Neural-network predictions for known or invented materials:

formula; symmetry; case; functional; remark; result
monoclinic NbTlNiPd3Se8(210) surface; C2; -; ML-DFT (r2SCAN); -; ionization energy 5.38 eV
monoclinic Sr3Tb4Ti2O13; C2/m; temperature: 300; ML-DFT (r2SCAN); -; lattice contribution to the thermal conductivity at 300 K (directional average, single isotope per element, r2SCAN + BTE) 2.94 W m⁻¹ K⁻¹
orthorhombic Cs5Nb2S4Cl9; Immm; O_Cl; ML-r²SCAN+rVV10 with HSE06 band edges; further charges may be stable; trap level Et − Ev (0/-) 1.15 eV
crystalline TiAlN2/a-Al2O3; -; -; ML-DFT (r2SCAN); "a learned potential made the glass; this method failed a lab check"; effective metal work function 3.11 eV
Mo3La/a-ZrO2; -; -; ML-DFT (r2SCAN); "a learned potential made the glass; this method failed a lab check"; effective metal work function 3.59 eV
crystalline W3Pt on amorphous Al2O3 with 2 O/nm² between them; -; -; ML-DFT (r2SCAN); "a learned potential made the glass; this method failed a lab check"; effective metal work function 4.55 eV
tetragonal CdBeTe2; P-4m2; Te_Cd; ML-hybrid DFT (HSE06); further charges may be stable; trap level Et − Ev (+/0) 0.40 eV
trigonal Cs4K4Na2IrCl14; P-31c; -; ML-r²SCAN+rVV10; -; valence-band hole effective mass 11.9 m_e
cubic Fe2RhP; F-43m; Fe diffusion via vacancies, path: the easiest; ML-r²SCAN on a learned potential's paths; -; barrier height for migration 1.03 eV
a-Zn0.4Al0.36Ga0.24O1.3; -; -; ML-r²SCAN+rVV10; a learned potential made the glass; energy of formation ΔEf -2.31 eV atom⁻¹
CrMnP; Pnma; -; ML-DFT (r2SCAN); -; shear modulus μ 88 GPa
Zr5GaMg3; P-62m; (10-10) surface; ML-DFT-PBEsol; -; specific surface energy 1.42 J/m²
Sc2Pt5In; Pbam; -; ML-DFT (r2SCAN); -; formation energy -1.09 eV atom⁻¹
a-Si0.47Al0.39Ta0.14O1.875; -; -; ML-hybrid DFT (HSE06); a learned potential made the glass; estimated gap with tail states 5.12 eV
triclinic Sr6Mn2In2O13; P1; -; ML-DFT (r2SCAN); -; compression modulus 122 GPa
a-LaAlBaOxNy (La:Al:Ba = 48:32:20, O:N = 50:50); -; -; ML-r²SCAN+rVV10; a learned potential made the glass; dens. 5.34 g/cm^3
Hf(0001) on rock salt-type KBr(110); -; -; ML-r²SCAN+rVV10 with HSE06 band edges; -; n-type SBH 1.23 eV
CuAlAs4; Pc; -; ML-hybrid DFT (HSE06); -; static εr 11.7
Li2GeTaO5; P4/nmm; -; ML-DFT (r2SCAN); -; formation energy -2.38 eV atom⁻¹
cubic Zr9GaN13; Fd-3m; N_Zr; ML-r²SCAN with HSE06 band edges; further charges may be stable; trap level Et − Ev (+/0) 1.00 eV
triclinic CeTi7O16; P1; -; ML-DD-r²SCANH with spin-orbit coupling; -; estimated energy band gap 3.82 eV
a-Ti0.64Ba0.36O1.64; -; -; ML-DFT (r2SCAN); a learned potential made the glass; εs 18.6
tetragonal MnF2 (manganese difluoride); P42/mnm; (100)-oriented surface, from the bulk band edges; ML-hybrid DFT (HSE06); -; ionization energy 7.78 eV
Y5Al2B3Te15; Pbca; -; ML-hybrid DFT (HSE06); -; high-frequency dielectric constant 8.9